Estimates from a network trained on simulations for known or invented materials (not calculations).

Within ML-r2SCAN+rVV10, glassy Hf0.94Te0.06O2 (remark: a learned potential made the glass) is found to have a Young's modulus of 142 GPa.
Within ML-r2SCAN+rVV10, glassy Nb0.89H0.11 (2.624 g/cc) (remark: a learned potential made the glass) is found to have a Young's modulus of 146 GPa.
Within ML-r2SCAN+rVV10, glassy TeKOxNy (Te:K = 65:35, O:N = 72:28) (remark: a learned potential made the glass) is found to have a Young's modulus of 29.3 GPa.
Within ML-r2SCAN, melt-quenched amorphous Ti0.69Ir0.31 (remark: a learned potential made the glass; the modulus is about 15% above a fully relaxed glass's) is found to have a Young's modulus of 121 GPa.
glassy Ti0.53Ba0.47O1.53 was studied in ML-r2SCAN+rVV10 (remark: a learned potential made the glass), where its Young's modulus equals 60 GPa.
amorphous Y52La48 oxide was studied in ML-r2SCAN+rVV10 (remark: a learned potential made the glass), where its Young's modulus equals 90 GPa.
glassy SiZnOxNy (Si:Zn = 77:23, O:N = 23:77) was studied in ML-r2SCAN+rVV10 (remark: a learned potential made the glass), where its Young's modulus equals 184 GPa.
Within ML-r2SCAN, amorphous Ta85Y10Zr5 (remark: a learned potential made the glass; the modulus is about 15% above a fully relaxed glass's) is found to have a Young's modulus of 105 GPa.
glassy Al0.7Sn0.3O1.65 was studied in ML-r2SCAN+rVV10 (remark: a learned potential made the glass), where its Young's modulus equals 157 GPa.
melt-quenched amorphous Fe0.81Zn0.03B0.16 was studied in ML-r2SCAN (remark: a learned potential made the glass; the modulus is about 15% above a fully relaxed glass's), where its Young's modulus equals 161 GPa.
Within ML-r2SCAN+rVV10, amorphous Si61Mg39 oxynitride with 60% N (remark: a learned potential made the glass) is found to have a Young's modulus of 166 GPa.
amorphous Zn76Ge24 oxide was studied in ML-r2SCAN+rVV10 (remark: a learned potential made the glass), where its Young's modulus equals 84 GPa.
glassy Ge0.3Si0.18Se0.29S0.23 was studied in ML-r2SCAN+rVV10 (remark: a learned potential made the glass), where its Young's modulus equals 25.8 GPa.
glassy Al0.59Y0.41O1.5 was studied in ML-r2SCAN+rVV10 (remark: a learned potential made the glass), where its Young's modulus equals 124 GPa.
Within ML-r2SCAN, amorphous W76Si11B13 (remark: a learned potential made the glass; the modulus is about 15% above a fully relaxed glass's) is found to have a Young's modulus of 245 GPa.
amorphous Fe48Al37B15 was studied in ML-r2SCAN (remark: a learned potential made the glass; the modulus is about 15% above a fully relaxed glass's), where its Young's modulus equals 149 GPa.
Within ML-r2SCAN, melt-quenched amorphous Hf0.64Si0.36 (remark: a learned potential made the glass; the modulus is about 15% above a fully relaxed glass's) is found to have a Young's modulus of 149 GPa.
Within ML-r2SCAN+rVV10, glassy Zn0.61Te0.22Si0.1La0.07O1.355 (remark: a learned potential made the glass) is found to have a Young's modulus of 71 GPa.
Within ML-r2SCAN+rVV10, Te16Ta13.3Nb1.5O69.1 glass (remark: a learned potential made the glass) is found to have a Young's modulus of 64 GPa.
glassy Bi0.31Sn0.31Hf0.26Zr0.12O1.845 was studied in ML-r2SCAN+rVV10 (remark: a learned potential made the glass), where its Young's modulus equals 97 GPa.
amorphous Al67Sc25Si8 oxide was studied in ML-r2SCAN+rVV10 (remark: a learned potential made the glass), where its Young's modulus equals 138 GPa.
Within ML-r2SCAN+rVV10, amorphous Si35Ti30B22Al13 oxide (remark: a learned potential made the glass) is found to have a Young's modulus of 65 GPa.
Within ML-r2SCAN+rVV10, glassy In0.56Hf0.44O1.72 (remark: a learned potential made the glass) is found to have a Young's modulus of 122 GPa.
glassy B0.32C0.68 (2.890 g/cc) was studied in ML-r2SCAN+rVV10 (remark: a learned potential made the glass), where its Young's modulus equals 533 GPa.